Formula	Space group	Method	Predicted band gap [eV]
orthorhombic SrCl2 (strontium chloride)	No. 60	ML-r2SCAN	6.18